BiTaZr2 (P4/mmm) was studied in ML-DFT-r2SCAN, where its imaginary part of the interband dielectric function at 3 eV equals 18.5. AgNi2Ba2 (Immm) was studied in ML-DFT-r2SCAN, where its imaginary part of the interband dielectric function at 3 eV equals 11.1. Within ML-DFT-r2SCAN, Nb5In (Cmmm) is found to have an imaginary part of the interband dielectric function at 3 eV of 18.9. Within ML-DFT-r2SCAN, Y3AuGe3 (C2/m) is found to have an imaginary part of the interband dielectric function at 3 eV of 14.9. Hf3InN (Cmcm) was studied in ML-DFT-r2SCAN, where its imaginary part of the interband dielectric function at 3 eV equals 13.2. Within ML-DFT-r2SCAN, Hf2Ti4Al2CdCu13 (P1) is found to have an imaginary part of the interband dielectric function at 3 eV of 12.3. Within ML-DFT-r2SCAN, Mg3CoCu2 (P4/mmm) is found to have an imaginary part of the interband dielectric function at 3 eV of 8.0. Within ML-DFT-r2SCAN, IrNiRa2 (I4/mmm) is found to have an imaginary part of the interband dielectric function at 3 eV of 10.2. Within ML-DFT-r2SCAN, Co3NiHf4 (I4/mmm) is found to have an imaginary part of the interband dielectric function at 3 eV of 15.5. SnIn8Al5 (I-4) was studied in ML-DFT-r2SCAN, where its imaginary part of the interband dielectric function at 3 eV equals 8.1. YSb5 (Cmmm) was studied in ML-r²SCAN+rVV10, where its imaginary part of the interband dielectric function at 3 eV equals 14.3. Within ML-DFT-r2SCAN, Ag2In2Zn7Ta6 (P-31m) is found to have an imaginary part of the interband dielectric function at 3 eV of 15.7. Al3Au4MgSr2 (P-4m2) was studied in ML-DFT-r2SCAN, where its imaginary part of the interband dielectric function at 3 eV equals 4.59. Ca4TiSiGe6Sb2Ir9 (I4/mmm) was studied in ML-DFT-r2SCAN, where its imaginary part of the interband dielectric function at 3 eV equals 13.0. Within ML-DFT-r2SCAN, CaYPd2Zn4 (Amm2) is found to have an imaginary part of the interband dielectric function at 3 eV of 8.4. Sn2CuCoY (I-4m2) was studied in ML-DFT-r2SCAN, where its imaginary part of the interband dielectric function at 3 eV equals 12.7. Pd3Pr2Sb (R-3m) was studied in ML-DFT-r2SCAN, where its imaginary part of the interband dielectric function at 3 eV equals 12.5. Within ML-r²SCAN+rVV10, Bi2Hg (Pma2) is found to have an imaginary part of the interband dielectric function at 3 eV of 11.6. Within ML-r²SCAN+rVV10, Bi3Zn4Na6P2 (R-3m) is found to have an imaginary part of the interband dielectric function at 3 eV of 12.5. Be2Cu14Si3Ni2Rh2 (C2/m) was studied in ML-DFT-r2SCAN, where its imaginary part of the interband dielectric function at 3 eV equals 10.9. SnMgSr (P6_3/mmc) was studied in ML-DFT-r2SCAN, where its imaginary part of the interband dielectric function at 3 eV equals 13.7. Within ML-DFT-r2SCAN, Bi3La2 (R-3m) is found to have an imaginary part of the interband dielectric function at 3 eV of 14.4. Zr2FeB6 (P6/mmm) was studied in ML-DFT-r2SCAN, where its imaginary part of the interband dielectric function at 3 eV equals 14.7. Within ML-DFT-r2SCAN, Sn4Ag4Ba3 (Immm) is found to have an imaginary part of the interband dielectric function at 3 eV of 10.0. CaGePd6 (P4/mmm) was studied in ML-DFT-r2SCAN, where its imaginary part of the interband dielectric function at 3 eV equals 12.9. Y5RhAu4 (P4/mmm) was studied in ML-DFT-r2SCAN, where its imaginary part of the interband dielectric function at 3 eV equals 6.65. Within ML-r²SCAN+rVV10, Sr4P (Pm-3m) is found to have an imaginary part of the interband dielectric function at 3 eV of 5.42. Pt5Pd4Ir (P4/mmm) was studied in ML-DFT-r2SCAN, where its imaginary part of the interband dielectric function at 3 eV equals 11.5. Within ML-DFT-r2SCAN, LaCo2GeP (P4/nmm) is found to have an imaginary part of the interband dielectric function at 3 eV of 10.7. Within ML-r²SCAN+rVV10, Bi3Sr (P-1) is found to have an imaginary part of the interband dielectric function at 3 eV of 15.5. Mg2LiSbP (Immm) was studied in ML-DFT-r2SCAN, where its imaginary part of the interband dielectric function at 3 eV equals 5.77. Au3Pt2Mn (P4/mmm) was studied in ML-DFT-r2SCAN, where its imaginary part of the interband dielectric function at 3 eV equals 11.8.